Predictions of a model fitted to DFT for real and hypothetical materials.

Rh4ZnAl3 (I4/mmm, no. 139) was studied in ML-DFT (r2SCAN), where its ħω_p (max) equals 5.06 eV.
Within ML-DFT (r2SCAN), Mg3Pt2Bi2 (C2/m, no. 12) is found to have a ħω_p (max) of 5.10 eV.
Within ML-DFT (r2SCAN), Ti5Co4Ir (P4/mmm, no. 123) is found to have a ħω_p (max) of 3.89 eV.
La10Ni3Pd2Ru15 (C2/m, no. 12) was studied in ML-DFT (r2SCAN), where its ħω_p (max) equals 2.91 eV.
Within ML-DFT (r2SCAN), Sr3Ni2Zn2P4 (P-3m1, no. 164) is found to have a ħω_p (max) of 3.88 eV.
Within ML-DFT (r2SCAN), Ca3PtAu12 (P4/mmm, no. 123) is found to have a ħω_p (max) of 5.52 eV.
TaNb5C4 (C2/m, no. 12) was studied in ML-DFT (r2SCAN), where its ħω_p (max) equals 3.43 eV.
SrAg2Ga (R-3m, no. 166) was studied in ML-DFT (r2SCAN), where its ħω_p (max) equals 7.03 eV.
Mg6SrGa3 (P21/m, no. 11) was studied in ML-DFT (r2SCAN), where its ħω_p (max) equals 4.17 eV.
Within ML-DFT (r2SCAN), Li2AuBi2 (I41/amd, no. 141) is found to have a ħω_p (max) of 4.74 eV.
Zr2PtAl (P4/mmm, no. 123) was studied in ML-DFT (r2SCAN), where its ħω_p (max) equals 5.01 eV.
YMgGa4 (Immm) was studied in ML-DFT (r2SCAN), where its ħω_p (max) equals 5.62 eV.
Ca4Ag2Pt2O (Cmmm, no. 65) was studied in ML-DFT (r2SCAN), where its ħω_p (max) equals 3.94 eV.
Within ML-DFT (r2SCAN), Ba3Ti8Zn (P3m1, no. 156) is found to have a ħω_p (max) of 1.86 eV.
NbVSe2S2 (Imm2, no. 44) was studied in ML-r²SCAN+rVV10, where its ħω_p (max) equals 1.59 eV.
Within ML-DFT (r2SCAN), NaSc5N5 (P4/mmm, no. 123) is found to have a ħω_p (max) of 2.78 eV.
Within ML-DFT (r2SCAN), TmLu3Al8 (P3, no. 143) is found to have a ħω_p (max) of 4.10 eV.
Ba5ZnGa3 (P-4m2, no. 115) was studied in ML-DFT (r2SCAN), where its ħω_p (max) equals 2.34 eV.
ScFeN2 (R-3m, no. 166) was studied in ML-DFT (r2SCAN), where its ħω_p (max) equals 1.71 eV.
Within ML-DFT (r2SCAN), Sr3Au2Ga9 (P63cm, no. 185) is found to have a ħω_p (max) of 3.77 eV.
Ga3BiAs4 (Cmmm, no. 65) was studied in ML-r²SCAN+rVV10, where its ħω_p (max) equals 4.56 eV.
Within ML-DFT (r2SCAN), Ta4CrB12Ru2W5 (P-3m1, no. 164) is found to have a ħω_p (max) of 4.17 eV.
Within ML-r²SCAN+rVV10, Hf3SiBi20Se12 (P63/mcm, no. 193) is found to have a ħω_p (max) of 2.31 eV.
Within ML-DFT (r2SCAN), NiGa8Al2 (P4/m, no. 83) is found to have a ħω_p (max) of 7.82 eV.